Surrogate-model predictions

* Ba(110)/Al₂O₃(0001) (corundum type): ML-predicted r2SCAN+rVV10 (remark: this method failed a lab check: a work of adhesion's change between two substrates) work of separation 1.6 J/m²
* orthorhombic AuSn₄(010)/cubic ScPt₃(100): ML-predicted r2SCAN+rVV10 work of separation 2.9 J/m²
* Pm-3m BaZrO3(100) on I4/mcm SrS2(001): ML-predicted r2SCAN+rVV10 work of separation 0.6 J/m²
* monoclinic NbSb₂(001)/hexagonal Li₃P(10-10): ML-predicted r2SCAN+rVV10 (remark: this method failed a lab check: work of separation) work of separation 1.1 J/m²